Surrogate-model predictions

ML-estimated HSE06 run on monoclinic HfO2, tungsten–tantalum defect pair (W_Hf–Ta_Hf) finished: complex binding energy (energy released on pairing) for (Ta_Hf-W_Hf)^2- from Ta_Hf^- + W_Hf^- = 0.01 eV